All values below are estimates from a machine-learned model of what the named method would give, not calculations or measurements. Some random noise has been added.

What does ML-predicted r2SCAN give for the relaxed separation work of the TiN(001)/LaAlO3(11-20) (rhombohedral perovskite structure) stack with an amount of Cl equivalent to 1/3 ML between the layers (remark: not checked against measurements)? about 0.4 J/m2.
For a system consisting of Bi(0001) deposited over 2/3 ML of O on Pd2Si(0001) (Fe2P structure) (remark: not checked against measurements), the ML-predicted r2SCAN relaxed adhesion energy (work per area to split the interface, minimized over which surface keeps the impurity) is 0.5 J/m².
ML-predicted r2SCAN predicts the interfacial work of separation for In(101) deposited over N at 0.43 monolayer coverage on anti-anatase-type Mo2N(100) (remark: not checked against measurements) to be about 0.6 J/m².
Within the ML-predicted r2SCAN+rVV10 approximation, the work of adhesion (energy per area to part the interface into relaxed surfaces, leaving the impurity where the energy is lower) for Pb(111) on B-ended ZrB2(0001) (aluminium diboride structure) with an amount of B equivalent to 1/4 ML trapped beneath the film (remark: this method has passed no lab check, and failed one on pairs that react) takes the value 1.4 J/m2.
The relaxed separation work obtained with ML-predicted r2SCAN+rVV10 for the In(101)/Ti-ended Mn5Si3-type Ti5Si3(0001) stack with 2.1 S atoms per square nanometre between the layers (remark: this method has passed no lab check, and failed one on pairs that react) is about 1.88 J/m².
ML-predicted r2SCAN | a film of Co(0001) on ZrO2(101) (tetragonal zirconia structure) with P at an areal density of 13.2 nm^-2 at the interface (remark: not checked against measurements) | separation energy per unit area (after relaxation, impurity kept on the side that minimizes the energy) | 0.34 J/m2
The ML-predicted r2SCAN relaxed film-substrate work of separation for Rh(001) on In2O3(110) (bixbyite structure) with a sheet density of 5.5e14 O atoms per cm² trapped beneath the film (remark: not checked against measurements) is about 0.7 J/m2.
For PbF2(111) (fluorite structure) coated with Pd(001), with 8.9 atoms/nm² of B at the boundary (remark: not checked against measurements), the film-substrate work of separation (including relaxation, with the impurity remaining on the surface where it is more stable) at the ML-predicted r2SCAN level of theory is 0.2 J/m².
We report the ML-predicted r2SCAN work of separation (relaxed, with the impurity staying on whichever surface gives the lower energy) for the Sn(100)/rock salt-type BaO(001) boundary decorated with 0.20 ML of C (remark: not checked against measurements) as 0.58 J/m².
Property: relaxed work of adhesion; system: the Pb(111)/V-ended V2AlC(0001) (211 MAX structure) junction incorporating N at 10.7 atoms per nm² (remark: this method has passed no lab check, and failed one on pairs that react); ML-predicted r2SCAN+rVV10 value: about 0.9 J/m².
Applied to the Ag(001)/Ti-ended Mn5Si3-type Ti5Si3(0001) stack with 8.4 N atoms per square nanometre between the layers (remark: this method has passed no lab check, and failed one on pairs that react), ML-predicted r2SCAN+rVV10 gives the work of adhesion (energy per area to part the interface into relaxed surfaces, leaving the impurity where the energy is lower) as 0.9 J/m2.
According to ML-predicted r2SCAN, the interfacial work of separation for the Zn(0001)/YF3(010) (β-YF3 structure) junction incorporating 1.2e15 C atoms per square centimetre (remark: not checked against measurements) equals about 0.2 J/m2.
With ML-predicted r2SCAN, the work of separation (relaxed, with the impurity staying on whichever surface gives the lower energy) for Pd(001) in contact with C-ended tungsten carbide-type WC(0001) across an interface containing 1/3 ML of Cl (remark: not checked against measurements) is 2.0 J/m2.
Our ML-predicted r2SCAN estimate of the relaxed separation work for Zn(0001) on Ti-ended 211 MAX-type Ti2AlC(0001) with C at a coverage of 2/3 ML between them (remark: not checked against measurements) is about 2.3 J/m².
